Values estimated by a neural network for possibly hypothetical materials (not calculations):

ML-r2SCAN run on monoclinic GaPd6Pt [C2/m, monoclinic] finished: Im ε_inter at ħω = 1 eV = 54.4
ML-r2SCAN run on MgNiCa2 [Cmcm] finished: Im ε_inter at ħω = 1 eV = 25.9
ML-r2SCAN run on Nb13N16 [Pm-3n] finished: Im ε_inter at ħω = 1 eV = 32.2
ML-r2SCAN run on cubic Ag2Bi3La7Pb [Pm-3m, cubic] finished: Im ε_inter at ħω = 1 eV = 25.3
ML-r²SCAN+rVV10 run on monoclinic CSTe2Y4 [P2/m, monoclinic] finished: Im ε_inter at ħω = 1 eV = 8.6
ML-r²SCAN+rVV10 run on Sr4Nd7Zn7Ag2 [P63/mmc] finished: Im ε_inter at ħω = 1 eV = 38.1
ML-r2SCAN run on trigonal Co2Ga3Sc [P3, trigonal] finished: Im ε_inter at ħω = 1 eV = 32.0
ML-r2SCAN run on monoclinic Au2C10Cr2Ti6Zr3 [C2/m, monoclinic] finished: Im ε_inter at ħω = 1 eV = 35.3